amorphous Si90Mg10 oxynitride with 9% N by ML-r2SCAN meta-GGA (remark: a learned potential made the glass) → formation energy per atom -2.7 eV per atom
a-Si-Mg-O-N (cation ratio Si:Mg = 92:8, N/(N+O) = 0.23) by ML-r2SCAN meta-GGA (remark: a learned potential made the glass) → formation energy per atom -2.4 eV per atom
a-Si–As–Te–S (7 at.% Si, 33 at.% As, 9 at.% Te and 51 at.% S) by ML-r2SCAN+D3 (remark: a learned potential made the glass) → formation energy per atom -0.2 eV per atom
a-Si–As–Sb (8 at.% Si, 23 at.% As and 69 at.% Sb) by ML-r2SCAN+D3 (remark: a learned potential made the glass) → formation energy per atom 0.0 eV per atom
a-Si-La-Al-O-N (cation ratio Si:La:Al = 65:32:3, N/(N+O) = 0.3) by ML-r2SCAN meta-GGA (remark: a learned potential made the glass) → formation energy per atom -2.6 eV per atom
a-Si0.49La0.47Sc0.04Ox by ML-r2SCAN meta-GGA (remark: a learned potential made the glass) → formation energy per atom -3.4 eV per atom
a-Si0.72Y0.19Al0.09Ox by ML-r2SCAN meta-GGA (remark: a learned potential made the glass) → formation energy per atom -3.1 eV per atom
a-Si0.41Al0.24La0.21Mg0.14Ox by ML-r2SCAN meta-GGA (remark: a learned potential made the glass) → formation energy per atom -3.2 eV per atom